Rough figures, taken from calculations and perturbed at random.

Here the E_rel (lowest found at r = 3.64 Å, q = +1, zero at the nearest pair) for a gallium–oxygen defect pair (Ga(Al)–O(N)) in aluminum nitride is given by approximate DFT (r2SCAN) as -0.08 eV.
Going by approximate DFT (r2SCAN), the migration barrier for 3D percolation for Co migration by the interstitial mechanism in CaF2 (Fm-3m, fluorite-type, charge +1, unpaired electrons: 2) should be about 1.9 eV.
Using approximate hybrid DFT (HSE06), we find that the migration barrier for 3D percolation for diffusion of interstitial hydrogen in gallium arsenide (+1 charge state) is about 0.45 eV.
The entry for Pt solute in hcp Co at 800 K records the approximate DFT (r2SCAN) Gibbs energy of GB segregation as -0.10 eV.
The value we adopt for the approximate hybrid DFT (HSE06) Eb (energy cost of separating the pair) for neutral defects of B on Si's site next to interstitial C in diamond cubic Si (Fd-3m) is about 2.15 eV.
In the approximate r2SCAN+rVV10 with HSE06 band edges description of the GeH/MoSi2N4 vdW heterojunction (remark: this method failed a lab check: barrier for holes), the Ev(MoSi2N4) - Ev(GeH) is -0.46 eV.
